Estimates, from a fitted model

# ML-estimated energy gap [eV]; ML-estimated average volume per atom [Å³]
Rb2ZnGe3S8 is 3.23 25.9
O1.88S0.12 is 3.52 15.14
Ni3NaSn2O6 is 2.10 12.40
Rb2Zn3Si2S8 is 3.94 24.3
Zn2PdO4 (Fd-3m) is 1.90 11.00
Ca2FeAs1.6P0.4H8O12 is 3.38 10.07
Sr2La0.75Eu0.25SbO6 is 3.17 14.78
Al6Ni2H4O13 is 4.28 8.26
Na2NbInW2O9 is 2.09 12.18
RbAlIn3S7 (P63) is 2.77 25.5
K3TiPO11As2 is 3.40 15.04
Li0.15Ag0.85P15 is 1.50 21.0
As2O2.7S0.3 is 3.56 16.41
Na2GeOS2 is 3.47 20.5
Mg0.81Zn0.19AgP is 0.94 18.05
Cd3MgGeS6Co0.005 is 2.84 22.8
Rb3Y2Cl9 is 6.50 30.9
Gd1.19In0.81O3 is 3.97 14.65
Bi3.6As0.4Pb7Se13 is 0.33 28.6
KSe2 is 1.62 31.2
Na4Se7 is 1.66 25.9
Ca2SnTe4 is 0.78 34.0
Zn6In4Ag3BiSe15 is 1.40 25.7
CaB1.8Al0.2S4 is 3.63 18.89
Rb5SbS3I2 is 2.70 38.6
CsYbTi3O8 is 3.21 13.88
Mg5Te4Ge3Pd3Se13 is 1.13 25.0
Nd2HfW2O11 is 3.63 13.14
Ag3SBr0.35I0.65 is 1.00 23.0
Li2Pb3C3O9F2 is 4.42 12.67
Li2In2Ge0.95Sn0.05Se6 is 2.29 25.7
Tb0.25Gd0.75ScS3 is 1.93 21.3